Values estimated by a neural network (not simulated directly).

Crystal & Symmetry & System & Theory & Remark & Formation energy with Fermi level in mid gap [eV] \\
\hline
Ge2SiS4 & P21/c & N on S's site, in the growth that favours it most & ML-r²SCAN+rVV10 with HSE06 band edges & further charges may be stable & 1.58 \\